# Neural-network predictions for possibly hypothetical materials (not calculations)

Zn0.4375Cd0.5625Se/germanium heterojunction, coherently strained to (001)-oriented Si0.125Ge0.875
functional: ML-HSE06 + SOC
remark: this method failed a lab check
valence band discontinuity ΔEv (positive if higher in Zn0.4375Cd0.5625Se): -1.26 eV

amorphous FeCoSrAl (atomic ratio Fe:Co:Sr:Al = 56:28:10:6)
functional: ML-r²SCAN
remark: a learned potential made the glass
ΔEf: 0.09 eV atom⁻¹